Estimates from a network trained on simulations for real and hypothetical materials (not simulated directly).

With ML-r²SCAN+rVV10, we obtain for Ba<sub>7</sub>Hf<sub>7</sub>GeSb<sub>2</sub>Se<sub>28</sub> in No. 4 a m<sub>h</sub> of 1.7 m₀.